A fitted model's guesses for known or invented materials (not calculations).

At the ML-r2SCAN+rVV10 level, a-In–Ge–Si–Se (4 at.% In, 25 at.% Ge, 21 at.% Si and 50 at.% Se) (remark: a learned potential made the glass) shows a formation energy of -0.2 eV per atom.
According to ML-r²SCAN, a dilute solid solution of tin in Ru (elemental ruthenium) (P6_3/mmc, hexagonal) has a solution energy relative to the elemental solute of 0.8 eV.
At the ML-r2SCAN+rVV10 level, C7H6O2S5 (P2_1, monoclinic) shows a bulk modulus K of 12 GPa.
At the ML-r2SCAN with HSE06 band edges level, Tb incorporated on the Y sublattice (Tb(Y)) in CuGeSe7Y3 (P6_3, hexagonal) (in the growth that favours it most) (remark: further charges may be stable) shows a formation energy for EF in the middle of the band gap of 0.1 eV.
According to ML-revTPSS, AgMn (P4/mmm, tetragonal) has an estimated energy band gap of 0.0 eV.
According to ML-r²SCAN, ZnBi6Pd2Pt2Rh (Immm) has an estimated energy band gap of 0.0 eV.
At the ML-r2SCAN+rVV10 level, a-Ta0.4Si0.38Al0.11La0.11Ox (remark: a learned potential made the glass) shows a gravimetric density of 5.1 g/cc.
At the ML-r2SCAN+rVV10 with HSE06 band edges level, the fcc lead(111)/cubic calcium sulfide (100) interface (remark: this method failed a lab check) shows a Schottky barrier to the conduction band of 1.1 eV.
At the ML-r2SCAN with HSE06 band edges level, Ho incorporated on the Sr sublattice (Ho(Sr)) in O8P2SrZr (P-1, triclinic) (remark: further charges may be stable; 4f levels left out) shows a charge-state transition level (1+/0) referenced to the VBM of 4.9 eV.
According to ML-r²SCAN, the (100) surface of ZrWAl2 (I4/mmm) has a work function Φ of 4.1 eV.
According to ML-r2SCAN+U+rVV10, I5VY (P2/c, monoclinic) (at 300 K) has an isotopically pure κph of 1.2 W/m·K.
At the ML-r²SCAN level, Pd7BiN2 (I4/mmm) shows a formation energy per atom of 0.0 eV per atom.
At the ML-r²SCAN level, the (120) surface of AlAs2Na3 (Ibam, orthorhombic) shows an E_vac − E_VBM of 3.2 eV.
At the ML-r2SCAN, quasi-harmonic to first order level, N12Ni19 (C2, monoclinic) shows a r2SCAN-calculated average linear thermal expansivity at T = 300 K of 8 ppm/K.
According to ML-r2SCAN+rVV10, Ba5La3Tc8 (R-3m, rhombohedral) has a Drude plasma energy ħΩ_p of 2.4 eV.
According to ML-r²SCAN, O6Sn5 (C2/c, monoclinic) has a formation energy per atom of -1.5 eV per atom.
At the ML-r²SCAN level, MnZn2P2 (P-3m1) shows a bulk modulus K of 82 GPa.
At the ML-HSE level, AmV3O9 (C2221) shows a high-frequency dielectric constant of 3.6.
According to ML-r²SCAN, F2K2N6Th (R-3m, rhombohedral) has a formation energy per atom of -1.4 eV per atom.
According to ML-r²SCAN, the Co(Tl) alloy at 800 K has a Gibbs energy of GB segregation of -0.9 eV.
At the ML model of a learned potential level, amorphous Si86Mg14 oxynitride with 36% N shows a specific mass of 2.6 g/cc.
At the ML-r²SCAN level, BBiIn6Ni3Pd3 (Pm-3m, cubic) shows a formation energy per atom of -0.2 eV per atom.
According to ML-r2SCAN+U, Ba4MgMn2O9 (P321, trigonal) has a shear modulus of elasticity of 56 GPa.
According to ML-r2SCAN with HSE06's shift, a-Hf-Zr-Mg-O-N (cation ratio Hf:Zr:Mg = 48:41:11, N/(N+O) = 0.16) (remark: a learned potential made the glass; this method failed a lab check) has an estimated Eg (Tauc) of 3.9 eV.
According to ML-r²SCAN, Au4La2SnTe (P-3m1, trigonal) has a bulk modulus K of 78 GPa.
According to ML-r²SCAN, a-Al0.33Hf0.23Ta0.22Si0.22Ox (remark: a learned potential made the glass) has a zero-frequency dielectric constant of 11.
At the ML-HSE06 + spin-orbit coupling level, the interface of In0.4375Ga0.5625As with GaAs0.8125P0.1875, pseudomorphic on GaAs(001) (remark: this method failed a lab check) shows a barrier height for electrons going from In0.4375Ga0.5625As to GaAs0.8125P0.1875 of 0.4 eV.
At the ML-GGA-PBEsol level, AgCdCe (P6_3/mmc, hexagonal) shows a room-temperature resistivity of 55 μΩ cm.
At the ML-HSE06 + spin-orbit coupling level, the interface of indium arsenide with In0.8125Ga0.1875As, pseudomorphic on Zn0.5625Cd0.4375Se(001) (remark: this method failed a lab check) shows a barrier height for electrons going from InAs to In0.8125Ga0.1875As of 0.0 eV.
At the ML-r2SCAN+U level, the (01-12) surface of FeIn3O8Zn2 (R-3m, rhombohedral) (from the bulk band edges) shows an E_vac − E_VBM of 6.1 eV.
At the ML-HSE level, AcO6TaTi (P3m1, trigonal) shows an estimated energy band gap of 5.1 eV.
At the ML-r2SCAN+rVV10 level, a-Si0.53Mg0.35B0.12Ox (remark: a learned potential made the glass) shows an elastic modulus of 78 GPa.